K6ZnH6Cl2 (space group Fm-3m)
functional: ML-r²SCAN+rVV10 shifted to the HSE06 gap
Abbe no.: 27.0